melt-quenched amorphous silicon zirconium oxynitride (Zr/(Si+Zr) = 0.16, N/(N+O) = 0.52) / ML-r²SCAN (remark: a learned potential made the glass) / static dielectric constant 8.6
melt-quenched amorphous Zr0.69Ti0.2Hf0.11O2 / ML-r²SCAN (remark: a learned potential made the glass) / static dielectric constant 24.3
amorphous Al44Nb44Hf12 oxide / ML-r²SCAN (remark: a learned potential made the glass) / static dielectric constant 15.3
amorphous La54Al31Hf15 oxide / ML-r²SCAN (remark: a learned potential made the glass) / static dielectric constant 19.7
amorphous Ta73P27 oxide / ML-r²SCAN (remark: a learned potential made the glass) / static dielectric constant 14.0
amorphous Si85N15 at 2.248 g/cm³ / ML-r²SCAN (remark: a learned potential made the glass) / static dielectric constant 15.6
melt-quenched amorphous Nb0.56Zr0.28Zn0.16O2.12 / ML-r²SCAN (remark: a learned potential made the glass) / static dielectric constant 22.7
melt-quenched amorphous W0.68Ca0.16Ti0.16O2.52 / ML-r²SCAN (remark: a learned potential made the glass) / static dielectric constant 11.6
melt-quenched amorphous Ge0.09As0.25Se0.46S0.2 / ML-r²SCAN (remark: a learned potential made the glass) / static dielectric constant 8.8
melt-quenched amorphous aluminum barium oxynitride (Ba/(Al+Ba) = 0.39, N/(N+O) = 0.18) / ML-r²SCAN (remark: a learned potential made the glass) / static dielectric constant 12.3
non-crystalline Si₀.₅₁P₀.₃₄K₀.₁₅O₁.₉₄₅ / ML-r²SCAN (remark: a learned potential made the glass) / static dielectric constant 4.79
melt-quenched amorphous Si0.54Y0.46O1.77 / ML-r²SCAN (remark: a learned potential made the glass) / static dielectric constant 10.1